Surrogate-model predictions

At the ML-predicted HSE06 level, substitutional sulfur on the oxygen sublattice paired with a hydrogen atom at an interstitial site in ferroelectric orthorhombic HfO2 shows a binding energy (positive if they attract) (S_O(0) + H_i(-1) → S_O–H_i(-1)) of 0.41 eV.